- Ca$_{6}$Cu$_{4}$MoRu [Cmmm, orthorhombic]: ML-DFT (r2SCAN) ρ(300 K) 42.3 μΩ cm
- TbTi3Ni2 [Pmc21]: ML-DFT (r2SCAN) ρ(300 K) 108 μΩ cm
- Ba$_{3}$Cu$_{6}$Al$_{5}$ [Immm, orthorhombic]: ML-DFT (r2SCAN) ρ(300 K) 59 μΩ cm
- Hf$_{3}$In$_{2}$B$_{4}$ [P$\bar{3}$m1, trigonal]: ML-DFT (r2SCAN) ρ(300 K) 18.0 μΩ cm